{"formula": "In4CaSrO8", "sg": "#160", "case": "at 300 K", "xc": "ML-r2SCAN", "heat-capacity-weighted anharmonic phonon linewidth as a percentage of frequency": 2.2}
{"formula": "Zn17Si7Sn7Sb2P32", "sg": "#6", "case": "at 300 K", "xc": "ML-r2SCAN", "heat-capacity-weighted anharmonic phonon linewidth as a percentage of frequency": 0.8}
{"formula": "VScZn2O6", "sg": "#14", "case": "at 300 K", "xc": "ML-r2SCAN", "heat-capacity-weighted anharmonic phonon linewidth as a percentage of frequency": 6.6}
{"formula": "Zn(AsF6)2", "sg": "P-1", "case": "at 300 K", "xc": "ML-r2SCAN+rVV10", "heat-capacity-weighted anharmonic phonon linewidth as a percentage of frequency": 3.4}
{"formula": "GaYBr2O2", "sg": "#148", "case": "at 300 K", "xc": "ML-r2SCAN+rVV10", "heat-capacity-weighted anharmonic phonon linewidth as a percentage of frequency": 1.9}
{"formula": "BiNaK2F6", "sg": "#225", "case": "at 300 K", "xc": "ML-r2SCAN", "heat-capacity-weighted anharmonic phonon linewidth as a percentage of frequency": 7.9}
{"formula": "SnIn4ZnN6", "sg": "#167", "case": "at 300 K", "xc": "ML-r2SCAN+rVV10", "heat-capacity-weighted anharmonic phonon linewidth as a percentage of frequency": 3.0}
{"formula": "Na4Ta3NbO12", "sg": "R3", "case": "at 300 K", "xc": "ML-r2SCAN", "heat-capacity-weighted anharmonic phonon linewidth as a percentage of frequency": 3.3}
{"formula": "CrErS3", "sg": "#62", "case": "at 300 K", "xc": "ML-r2SCAN", "heat-capacity-weighted anharmonic phonon linewidth as a percentage of frequency": 1.8}
{"formula": "KScSiO4", "sg": "P31c", "case": "at 300 K", "xc": "ML-r2SCAN", "heat-capacity-weighted anharmonic phonon linewidth as a percentage of frequency": 5.2}
{"formula": "Pb3TeSe2", "sg": "#164", "case": "at 300 K", "xc": "ML-r2SCAN+rVV10", "heat-capacity-weighted anharmonic phonon linewidth as a percentage of frequency": 6.2}
{"formula": "Ba3SbBO3", "sg": "#194", "case": "at 300 K", "xc": "ML-r2SCAN+rVV10", "heat-capacity-weighted anharmonic phonon linewidth as a percentage of frequency": 2.7}